Machine-learning estimates, not calculations

Within ML-estimated r2SCAN+rVV10, CdF₂(111) with a TaSe₃(101̄) overlayer (remark: this method failed a lab check: work of separation) is found to have a work of separation of 0.26 J/m².

Cu(100) with an Yb(110) overlayer was studied in ML-estimated r2SCAN+rVV10, where its work of separation equals 2.13 J/m².

AuI(001) with a Hf₂Si(001) overlayer was studied in ML-estimated r2SCAN+rVV10 (remark: this method failed a lab check: work of separation), where its work of separation equals 2.22 J/m².

MgGeAs₂(001) with a ScAl₃(100) overlayer was studied in ML-estimated r2SCAN+rVV10 (remark: this method failed a lab check: work of separation), where its work of separation equals 1.9 J/m².

Within ML-estimated r2SCAN+rVV10, SnS₂(0001) with a BaSnF₆(112̄0) overlayer is found to have a work of separation of 0.2 J/m².

Within ML-estimated r2SCAN+rVV10, Tm(0001) with an Al(100) overlayer is found to have a work of separation of 2.76 J/m².

RbTmO₂(101̄4) with a Nb₂O₅(111) overlayer was studied in ML-estimated r2SCAN+rVV10, where its work of separation equals 1.26 J/m².

BaCu₂O₂(100) with a MoSe₂(0001) overlayer was studied in ML-estimated r2SCAN+rVV10, where its work of separation equals 0.57 J/m².

Nb₃Al₂C(100) with an Au(100) overlayer was studied in ML-estimated r2SCAN+rVV10, where its work of separation equals 3.35 J/m².

Within ML-estimated r2SCAN+rVV10, P63/mcm Hf5Si3(10-10) on Fd-3m HfW2(110) is found to have a work of separation of 6.32 J/m².

Within ML-estimated r2SCAN+rVV10, BaMoO₄(001) with a cubic CdS(110) overlayer is found to have a work of separation of 0.55 J/m².

Within ML-estimated r2SCAN+rVV10, MgWO₄(110) with a TmAu(110) overlayer (remark: this method failed a lab check: work of separation) is found to have a work of separation of 1.94 J/m².